* ordered U3PSe0.5S1.5 [C2/m]: ML-r2SCAN+rVV10 reflectance at 550 nm 33.5 %
* MgCu2Ga2 [C2/c]: ML-r²SCAN reflectance at 550 nm 68.7 %
* La2Y4Cu9Ge3Pt12 [Ima2]: ML-r²SCAN reflectance at 550 nm 51.8 %
* intermetallic Y4MgAl3 [P4/mmm]: ML-r²SCAN reflectance at 550 nm 59.4 %
* Co13Ga3In3Pd3Zn2 [P4mm]: ML-r²SCAN reflectance at 550 nm 57.4 %
* intermetallic Y2PtGa [P4/mmm]: ML-r²SCAN reflectance at 550 nm 53.6 %
* HfPd2Si2 [I4/mmm]: ML-r²SCAN reflectance at 550 nm 48.6 %
* Mg3Rh2Zn4 [C2/m]: ML-r²SCAN reflectance at 550 nm 52.3 %